- Mn3SnRu (space group Cmcm, no. 63): ML-DFT-r2SCAN bulk elastic modulus 109 GPa
- Rb2Tl2GaAuI10 (space group I4mm, no. 107): ML-DFT-r2SCAN bulk elastic modulus 9 GPa
- U2Pt2In (space group P4_2/mnm, no. 136): ML-DFT-r2SCAN bulk elastic modulus 112 GPa
- Cs2Au2P2S6 (space group C2/m, no. 12): ML-r2SCAN+rVV10 bulk elastic modulus 18 GPa
- Ra4Y3Si2TeP2 (space group P-4m2, no. 115): ML-r2SCAN+rVV10 bulk elastic modulus 40 GPa
- Ba5Mg14Bi7Pb10 (space group P-6, no. 174): ML-DFT-r2SCAN bulk elastic modulus 36 GPa
- Sc5AuSnSi2 (space group Pm, no. 6): ML-DFT-r2SCAN bulk elastic modulus 89 GPa
- Ba3HfO5 (space group I-42m, no. 121): ML-DFT-r2SCAN bulk elastic modulus 75 GPa
- HfRe4B5 (space group P4/nbm, no. 125): ML-DFT-r2SCAN bulk elastic modulus 330 GPa
- Y2Ni2Zn (space group Immm, no. 71): ML-DFT-r2SCAN bulk elastic modulus 94 GPa
- CsPd2Te3 (space group R-3m, no. 166): ML-r2SCAN+rVV10 bulk elastic modulus 25 GPa
- MnIr10In4Al5 (space group I4_1/amd, no. 141): ML-DFT-r2SCAN bulk elastic modulus 223 GPa
- Rb2ScPuSe4 (space group P-1): ML-r2SCAN+rVV10 bulk elastic modulus 37 GPa
- ordered Sr4.5Ca0.5Ge3 (space group I4/m, no. 87): ML-DFT-r2SCAN bulk elastic modulus 33 GPa
- TaNb2VNi2Ge2 (space group Fm-3m, no. 225): ML-DFT-r2SCAN bulk elastic modulus 197 GPa
- ZnAl2Si2Se2 (space group R-3m, no. 166): ML-r2SCAN+rVV10 bulk elastic modulus 41 GPa
- TiMnCoNi15Sb8 (space group R3m): ML-r2SCAN+rVV10 bulk elastic modulus 152 GPa
- Sr4La5Ti4GaC20 (space group Pmma, no. 51): ML-r2SCAN+rVV10 bulk elastic modulus 105 GPa
- Hf3Mn4Fe2Sn5Bi3 (space group Fddd, no. 70): ML-DFT-r2SCAN bulk elastic modulus 70 GPa
- In3Ag2Au2 (space group C2/m): ML-DFT-r2SCAN bulk elastic modulus 81 GPa
- MgScGaS4 (space group C2/c, no. 15): ML-r2SCAN+rVV10 bulk elastic modulus 76 GPa
- Ba2Sc7GaPt3 (space group C2/m): ML-DFT-r2SCAN bulk elastic modulus 46 GPa
- ordered CdTe0.5Se0.5 (space group P3m1, no. 156): ML-r2SCAN+rVV10 bulk elastic modulus 47 GPa
- MnRh2NiGa4 (space group R-3m): ML-DFT-r2SCAN bulk elastic modulus 162 GPa
- CsLiTa2Se6 (space group P-4m2, no. 115): ML-DFT-r2SCAN bulk elastic modulus 20 GPa
- K2Ce2PuS6 (space group C2/m, no. 12): ML-r2SCAN+rVV10 bulk elastic modulus 34 GPa
- MgSnGe2O6 (space group C2/c, no. 15): ML-DFT-r2SCAN bulk elastic modulus 75 GPa
- DyCaZn2In2 (space group P3m1, no. 156): ML-DFT-PBEsol bulk elastic modulus 60 GPa
- Y4Sc2Bi3As6 (space group Pnma): ML-DFT-r2SCAN bulk elastic modulus 70 GPa
- Ti4SbN2S (space group P-6m2, no. 187): ML-DFT-r2SCAN bulk elastic modulus 171 GPa
- Ta9CrTe10 (space group I-4m2): ML-DFT-r2SCAN bulk elastic modulus 39 GPa
- ordered Sc0.6In0.4N (space group C2/m, no. 12): ML-DFT-r2SCAN bulk elastic modulus 194 GPa